Estimates, from a fitted model

Columns: ML-estimated ionization energy IE [eV]; ML-estimated Debye temperature θ_D [K]; ML-estimated zero-frequency dielectric constant; ML-estimated room-temperature thermal conductivity [W/m·K]; ML-estimated T_m [kelvin]
Zr3As2S9 is 6.40 250 22.2 2.4 1210
SrZn$_8$P$_6$ is 4.98 360 17.7 2.9 1479
monoclinic PrRh3(AlO3)4 [C2/c, no. 15] is 5.41 610 12.6 4.9 1817
MnSiH$_3$NCl$_3$O is 6.85 260 5.4 1.4 586
Sn0.9H6Pd0.1CNF3 [Pc] is 6.99 250 6.9 0.9 397
Ca$_2$BaAs$_2$ [No. 36] is 3.75 240 13.8 2.6 1745